1. Sr2MnSi2O7 (P-42_1m, no. 113): ML-r²SCAN+U and HSE06 lattice contribution to the permittivity ε_latt 6
2. Sr3CaSi2Ge2N8 (P-1, no. 2): ML-DFT (r2SCAN) electron effective mass along c 0.5 mₑ
3. CaCoNiZn (R3m, no. 160): ML-DFT (r2SCAN) imaginary dielectric function ε_2 (interband only) at 1.25 eV 19
4. Pd5AuZn6 (Cmmm, no. 65): ML-DFT (r2SCAN) fraction of daylight transmitted by a 10-nm-thick film 42 %
5. Ca6CuGa5 (Cmmm, no. 65): ML-DFT (r2SCAN) hyperbolic window width 0.00 eV
6. BiSe6Br3 (Immm, no. 71): ML-r²SCAN+rVV10 predicted min. direct gap 1.6 eV
7. DyScAs (P4/nmm, no. 129): ML-r²SCAN+rVV10 longitudinal sound velocity 4.8 km/s
8. SnNbN2 (P-6m2, no. 187): ML-DFT (r2SCAN) reflectivity for light of wavelength 450 nm 40 %